Estimated by a model fitted to DFT

We ran ML-estimated r²SCAN+rVV10 on R-3 La4Ti3O12(0001) on P42/mnm MgF2(101) and found that its separation work is 0.79 J/m².
We ran ML-estimated r²SCAN+rVV10 on Pnma Pt3Ge2(101) on Pnma TlF3(101) (remark: this method failed a lab check: work of separation) and found that its separation work is 1.77 J/m².
When orthorhombic SrCaSi(100) with a cubic ZrRu(110) overlayer is calculated with ML-estimated r²SCAN+rVV10 (remark: this method failed a lab check: work of separation), the separation work is 1.65 J/m².
We ran ML-estimated r²SCAN+rVV10 on Pm-3m TiRu(111) on P213 CoSi(100) and found that its separation work is 4.17 J/m².
We ran ML-estimated r²SCAN+rVV10 on cubic LiZnN(100) with a cubic Ta3Al2C(100) overlayer (remark: this method failed a lab check: work of separation) and found that its separation work is 3.04 J/m².
We ran ML-estimated r²SCAN+rVV10 on cubic TbN(100) with an orthorhombic PtSi(100) overlayer (remark: this method failed a lab check: work of separation) and found that its separation work is 2.52 J/m².
We ran ML-estimated r²SCAN+rVV10 on trigonal SiO2(10-11) with a cubic Ca3BiN(110) overlayer and found that its separation work is 2.25 J/m².
We ran ML-estimated r²SCAN+rVV10 on cubic Cu15Si4(100) with a rhombohedral Ni3Se2(10-11) overlayer and found that its separation work is 1.67 J/m².
When orthorhombic AlInN2(100) [wurtzite (11-20)] with an orthorhombic CaAg(001) overlayer is calculated with ML-estimated r²SCAN+rVV10 (remark: this method failed a lab check: work of separation), the separation work is 1.98 J/m².
When trigonal Ta2N(0001) with a cubic PdCu3(111) overlayer is calculated with ML-estimated r²SCAN+rVV10, the separation work is 4.61 J/m².
We ran ML-estimated r²SCAN+rVV10 on tetragonal CuInS2(101) with a hexagonal MoP(0001) overlayer (remark: this method failed a lab check: work of separation) and found that its separation work is 3.25 J/m².
We ran ML-estimated r²SCAN+rVV10 on cubic ThGe(100) with a hexagonal Co(10-11) overlayer and found that its separation work is 3.09 J/m².